Estimated by a model fitted to DFT

| Formula | Space group | Case | Theory | Remark | Result |
|---|---|---|---|---|---|
| alpha-quartz GeO2 | P3121 | S on O's site next to interstitial Li | ML-predicted HSE06 | shallow levels aren't counted | trap level Et − Ev (+2/+3) 0.69 eV |
| baddeleyite (ZrO₂) | - | complex of a substitutional Nb impurity at the Zr site and a substitutional Sn impurity at the Zr site | ML-predicted HSE06 | - | association energy for Nb_Zr[0] + Sn_Zr[0] ⇌ (Nb_Zr–Sn_Zr)[0] (positive if bound) 0.04 eV |
| 4H-SiC | - | complex of a substitutional Al impurity at the Si site and a substitutional Sc impurity at the C site | surrogate HSE06 | shallow levels aren't counted | trap level Et − Ev (-1/0) 1.83 eV |
| fluorite-type CaF₂ | Fm3̄m, no. 225 | Sb hopping between interstitial positions, q=+5 | ML-predicted r2SCAN | - | migration barrier 3.21 eV |
| alpha-quartz SiO₂ | - | complex of a substitutional P impurity at the Si site and a N interstitial | ML-HSE06 | - | association energy for P_Si[+1] + Nᵢ[+2] ⇌ (P_Si–Nᵢ)[+3] (positive if bound) -1.98 eV |
| α-Al2O3 | R-3c | In on Al's site next to interstitial Cu | ML-estimated HSE06 | - | association energy for In_Al[0] + Cuᵢ[+1] ⇌ (In_Al–Cuᵢ)[+1] (positive if bound) 0.15 eV |
| Si-I | - | complex of substitutional Re and a Cr interstitial | surrogate HSE06 | shallow levels aren't counted | trap level Et − Ev (0/+1) 1.11 eV |
| 2H-MoS2 | P63/mmc | Y on Mo's site next to Zn on Mo's site | surrogate HSE06 | - | association energy for Y_Mo[-1] + Zn_Mo[0] ⇌ (Y_Mo–Zn_Mo)[-1] (positive if bound) 0.84 eV |
| wurtzite BeO | - | complex of a substitutional As impurity at the Be site and a H interstitial | ML-estimated HSE06 | shallow levels aren't counted | trap level Et − Ev (-2/0) 6.95 eV |
| monoclinic HfO2 | P21/c | Ba on Hf's site next to a vacancy of Hf | estimated HSE06 | - | association energy for Ba_Hf[0] + V_Hf[0] ⇌ (Ba_Hf–V_Hf)[0] (positive if bound) 2.66 eV |
| rhombohedral YOF | R3̄m, no. 166 | Si hopping between interstitial positions, q=0 | estimated HSE06 | - | migration barrier 1.24 eV |
| orthorhombic Si₂N₂O | Cmc2₁, no. 36 | complex of a substitutional F impurity at the N site and a substitutional Se impurity at the N site | surrogate HSE06 | shallow levels aren't counted | trap level Et − Ev (-1/+1) 4.4 eV |
| bixbyite In2O3 | Ia-3 | interstitial C next to interstitial N | surrogate HSE06 | - | association energy for Cᵢ[+4] + Nᵢ[+1] ⇌ (Cᵢ–Nᵢ)[+5] (positive if bound) -0.72 eV |
| c-BN | - | complex of a substitutional Fe impurity at the B site and a N vacancy | estimated HSE06 | shallow levels aren't counted | trap depth Ec − Et (-2/-1) 0.7 eV |
| C | Fd-3m | Si on C's site next to interstitial Be | surrogate HSE06 | - | association energy for neutral defects (positive if bound) 0.08 eV |
| zinc-blende InP | - | complex of a substitutional Ca impurity at the In site and a Cr interstitial | ML-estimated HSE06 | - | association energy for neutral defects (positive if bound) 1.65 eV |